Estimated by a model fitted to DFT

{"formula": "R-3m PtCoO2 (0001) on Fd-3m HfMo2 (110)", "xc": "ML-predicted r2SCAN+rVV10", "interfacial work of separation [J/m^2]": 6.92}
{"formula": "Pm-3m TiRu (100) on P21/m HfTe3 (001)", "xc": "ML-predicted r2SCAN+rVV10", "interfacial work of separation [J/m^2]": 2.27}
{"formula": "Fm-3m NdSe(100) on I41/amd Sn(101)", "xc": "ML-predicted r2SCAN+rVV10", "interfacial work of separation [J/m^2]": 1.16}
{"formula": "Pm-3m TmAu (110) on Ia-3d Y3Al5O12 (110)", "xc": "ML-predicted r2SCAN+rVV10", "remark": "this method failed a lab check: work of separation", "interfacial work of separation [J/m^2]": 2.17}
{"formula": "Pm-3n Nb3Pt (100) on P63/mmc Hf (0001)", "xc": "ML-predicted r2SCAN+rVV10", "interfacial work of separation [J/m^2]": 4.49}
{"formula": "P63/mmc K3Sb(0001) on P21/c SrBiO3(011)", "xc": "ML-predicted r2SCAN+rVV10", "interfacial work of separation [J/m^2]": 1.05}
{"formula": "Pm-3m HfRu (100) on R-3 Mo3Te4 (10-11)", "xc": "ML-predicted r2SCAN+rVV10", "interfacial work of separation [J/m^2]": 2.61}
{"formula": "P4/mbm Nb3B2 (100) on P6222 CrSi2 (10-10)", "xc": "ML-predicted r2SCAN+rVV10", "remark": "this method failed a lab check: work of separation", "interfacial work of separation [J/m^2]": 5.49}